A fitted model's guesses for real and hypothetical materials (not first-principles results)

According to ML-r²SCAN+rVV10, amorphous Hf64Co21Ti15 oxide (remark: a learned potential made the glass) has a density (d) of 8.15 g/cm³.

According to ML-r²SCAN+rVV10, amorphous La68Y32 oxynitride with 65% N (remark: a learned potential made the glass) has a Young's modulus of elasticity of 69 GPa.

At the ML-r²SCAN+rVV10 level, a Cd(0001)/CuS2(100) junction (remark: this method failed a lab check) shows a separation work of 0.82 J m⁻².

At the ML-DFT (r2SCAN) level, a (110)-oriented tetragonal NaLiZnSnS4 surface (space group I-4) (from the bulk band edges) shows an E_vac − E_VBM of 6.34 eV.

According to ML-DFT (r2SCAN), orthorhombic AsNbS (space group Pnma) (remark: without LO-TO splitting) has a maximum zone-center phonon frequency (no LO-TO splitting) of 385 1/cm.

According to ML-HSE06 with spin–orbit coupling, In0.125Ga0.875N/Mg0.375Zn0.625O on Cd0.0625Zn0.9375O(0001) (remark: this method failed a lab check) has a valence-band offset (In0.125Ga0.875N minus Mg0.375Zn0.625O) of 0.37 eV.

According to ML-DFT (r2SCAN), Ca2InSn (space group P21/m) has a bare plasma frequency ω_pl of 2.58 eV.

At the ML-r²SCAN+rVV10 level, trigonal Sr3MgIn8Se12S4 (space group P3m1) shows an electron effective mass m* of 0.179 m_e.